# Learned estimates of DFT results for possibly hypothetical materials (not simulated directly)

Task: estimate the ML-r2SCAN result for In3CaSrF9 (space group P-1).
Answer: Fröhlich coupling constant α for holes 9.2